compound & symmetry & theory & hole effective mass [mₑ] \\
\hline
antipovite (Cu$_{5}$O$_{2}$(PO$_{4}$)$_{2}$) & - & ML-r2SCAN & 9 \\
FrYIn2Cl6 & R3 & ML-r2SCAN+rVV10 & 3 \\
orthorhombic Cs$_{2}$SnI$_{4}$ & Cmce, orthorhombic & ML-r2SCAN+rVV10 & 0.21 \\
monoclinic C$_{8}$H$_{8}$FNO & Cc, monoclinic & ML-r2SCAN+rVV10 & 8 \\
monoclinic Mg$_{2}$O$_{3}$ & C2/m, monoclinic & ML-r2SCAN & 3.0 \\
tetragonal Sm$_{2}$O(CN$_{2}$)$_{2}$ & I4/m, tetragonal & ML-r2SCAN & 1.4 \\
orthorhombic GaOF & Cmcm, orthorhombic & ML-r2SCAN+U+rVV10 & 1.6 \\
orthorhombic NaKCuAs & Cmc2$_{1}$, orthorhombic & ML-r2SCAN+rVV10 & 1.3 \\
CrSnS3 & R-3 & ML-r2SCAN+rVV10 & 1.2 \\
In7BN8 & Cm & ML-r2SCAN & 1.5 \\
KBa4(BO3)3 & Ama2 & ML-r2SCAN & 7 \\
Cs2Na4Mg3Se6 & Ibam & ML-r2SCAN+rVV10 & 2.0 \\